Estimates for ideal, clean interfaces

| formula | method | remark | work of separation [J/m²] |
|---|---|---|---|
| CaO (100)/CaIr2P2 (10-10) interface | ML-estimated r2SCAN+rVV10 | - | 1.14 |
| I41/amd YSi2(001) on Fm-3m Cs2TeBr6(100) | ML-estimated r2SCAN+rVV10 | this method failed a lab check: work of separation | 0.24 |
| Ga (111)/TmTl (110) interface | ML-estimated r2SCAN+rVV10 | - | 1.94 |
| P63/mmc Tc(0001) on P-62m Pd2Si(11-21) | ML-estimated r2SCAN+rVV10 | - | 4.09 |
| FeB (210)/Zr3Te (100) interface | ML-estimated r2SCAN+rVV10 | - | 2.85 |
| IrGe (011)/Rb2PtS2 (001) interface | ML-estimated r2SCAN+rVV10 | this method failed a lab check: work of separation | 0.57 |
| P4/mmm FeNi(001) on I4/mcm CuAl2(110) | ML-estimated r2SCAN+rVV10 | - | 3.36 |
| Dy (10-10)/NiAl (110) interface | ML-estimated r2SCAN+rVV10 | - | 2.62 |